Surrogate-model predictions

BaCu$_2$Se$_2$(001) deposited on CuAlS$_2$(110) was studied in estimated r2SCAN+rVV10, where its interface separation energy equals 0.86 J/m².
MnPd(101) deposited on LaNi$_2$(100) was studied in estimated r2SCAN+rVV10, where its interface separation energy equals 2.98 J/m².
MnP-structured NiSi(210) covered by Rh(001) was studied in estimated r2SCAN+rVV10 (remark: this method has passed no lab check, and failed one on pairs that react), where its work of interfacial separation per unit area equals 4.53 J/m².
ThNi$_2$(0001) deposited on Sr$_3$SnO(110) was studied in estimated r2SCAN+rVV10, where its interface separation energy equals 1.9 J/m².